# Values estimated by a neural network for known or invented materials

Within ML-r2SCAN, BaCaSn₂ (Amm2) is found to have a plasma frequency of 2.11 eV.

Within ML-r2SCAN, Sc₂Mn₃Al₃CrO₁₂ (R3m) is found to have a hole mass of 9.4 m_e.

Fe(110) on Li-ended LiAlO2(101) (γ-LiAlO2 structure) was studied in ML-r2SCAN+rVV10 (remark: this method failed a lab check), where its work of separation equals 0.97 J/m².

Sb₃RhO (Pnma) was studied in ML-r2SCAN, where its shear modulus equals 46.6 GPa.

Ca4Mg3InCu4Rh4 (P21/m) was studied in ML-r2SCAN, where its plasma frequency equals 3.19 eV.

scandium fluoride (Im3̄) was studied in ML-r2SCAN, where its estimated band gap equals 7.17 eV.

Within ML-r2SCAN, HfMoW₂C₄ (P3̄m1) is found to have a bulk modulus of 340 GPa.

Within an ML model of a dielectric-dependent hybrid + SOC, the β-(InₓGa₁₋ₓ)₂O₃ (x = 0.125)/β-(AlₓGa₁₋ₓ)₂O₃ (x = 0.75) heterojunction, pseudomorphic on β-Al₁.₂₅In₀.₂₅Ga₀.₅O₃(001) (remark: this method failed a lab check) is found to have a hole barrier from the first layer into the second of 0.33 eV.

hexagonal Pd₂Si(101̄0)/rhombohedral BaNiF₆(112̄0) was studied in ML-r2SCAN+rVV10 with HSE06 band edges (remark: this method failed a lab check), where its electron barrier equals 0.52 eV.

amorphous Si₀.₆₉Sn₀.₂₂Zn₀.₀₉O₁.₉₁ was studied in ML-r2SCAN+rVV10 (remark: a learned potential made the glass), where its formation energy equals -2.55 eV/atom.

PtCu₅Zn₃ (Imm2) was studied in ML-r2SCAN, where its resistivity at 300 K equals 6.4 μΩ cm.

the SiGe₃–amorphous AlLaO₃ interface was studied in ML-r2SCAN with hybrid band edges (remark: a learned potential made the glass; this method failed a lab check), where its electron barrier equals 2.68 eV.

a monoclinic SrSiO₃(101̄)/cubic CaS(100) junction was studied in ML-r2SCAN+rVV10 (remark: this method failed a lab check), where its work of separation equals 0.57 J/m².

Within ML-r2SCAN+U, KTl₂Rh₂O₈ (Cmcm) is found to have a bulk modulus of 75 GPa.

HCrN₂ (P6₃/mmc) was studied in ML-HSE06, where its estimated band gap equals 1.57 eV.

Within ML-HSE06, the (011̄) facet of RaAs₈ (P1̄) (from the bulk band edges) is found to have an ionization potential of 4.40 eV.

Within ML-r2SCAN+rVV10, R-3m Sb(0001) on I41md TaAs(001), fit 2 (remark: this method failed a lab check) is found to have a work of separation of 2.51 J/m².

amorphous Si51Hf49 oxide was studied in ML-r2SCAN+rVV10 (remark: a learned potential made the glass), where its formation energy equals -3.29 eV/atom.

Within ML-r2SCAN+rVV10, amorphous Ta₀.₆₃Y₀.₁₃Nb₀.₁₂Bi₀.₁₂O₂.₂₅ (remark: a learned potential made the glass) is found to have a Young's modulus of 85 GPa.

monoclinic gadolinium tungstate was studied in ML-r2SCAN, where its electron effective mass equals 3.7 m_e.

Within ML-RPBE, the (110) facet of RuCoNiGe (F4̄3m) is found to have an adsorption energy of C by RPBE of 1.64 eV.

KNbO3/KTa0.5Nb0.5O3 on NdScO3(001) was studied in an ML model of a dielectric-dependent hybrid + SOC (remark: this method failed a lab check), where its hole barrier from the first layer into the second equals 0.11 eV.

Within ML-r2SCAN, La₁₂Sc₇Sn₂₁Au₁₆ (C2/c) is found to have a plasma frequency of 1.67 eV.

PbSnO3/PbTiO3 on KTaO3(001) was studied in an ML model of a dielectric-dependent hybrid + SOC (remark: this method failed a lab check), where its electron barrier from the first layer into the second equals -0.19 eV.

Ba₁₀Al₆Ga₄Te₂₅ (C2/c) was studied in ML-r2SCAN, where its formation energy equals -1.26 eV/atom.

The (102) facet of NiCd₃S₄ (I4̄2m) (from the bulk band edges) was studied in ML-HSE06, where its ionization potential equals 6.52 eV.

Within ML-HSE06, the (010) facet of AlBiO₃ (P1̄) (from the bulk band edges) is found to have an ionization potential of 5.89 eV.

amorphous As₀.₂₂Sb₀.₂Se₀.₅₈ was studied in an ML model of a learned potential, where its density equals 4.71 g/cm³.

Within ML-HSE06 + SOC, Al0.5625Ga0.4375P/AlP on InP(001) (remark: this method failed a lab check) is found to have a hole barrier from the first layer into the second of 0.26 eV.

Mn4V2O9 (P-3c1) was studied in ML-r2SCAN+U, where its formation energy equals -2.25 eV/atom.

Within ML-DD-RSH-CAM, V(O) in CeTh₃Al₆Cu₂O₂₀ (C2/c) (remark: further charges may be stable) is found to have a transition level above valence band (+1/0) of 2.46 eV.

Within ML-r2SCAN+rVV10, a cubic Si(111)/orthorhombic PdF₄(100) junction (remark: this method failed a lab check) is found to have a work of separation of 5.33 J/m².